Estimated by a model fitted to DFT

ZrC(100)/Zn₃Mo₂O₉(001) junction; ML-r2SCAN+rVV10 (remark: this method failed a lab check: work of separation); work of separation 1.68 J/m²
cubic BN(110)/B₆As(101̄1) junction; ML-r2SCAN+rVV10; work of separation 1.28 J/m²
Pb₂ZrTiO₆(110) [perovskite (100)]/SrZn₂As₂(101̄1) junction; ML-r2SCAN+rVV10; work of separation 1.14 J/m²
Ru₅Si₃(110)/Pd(110) junction; ML-r2SCAN+rVV10; work of separation 4.64 J/m²